Machine-learning estimates for possibly hypothetical materials:

## RbEuAsS3 (space group P41212)
ML-r2SCAN+rVV10 results
remark: without LO-TO splitting
highest Γ-point phonon frequency: 380 cm-1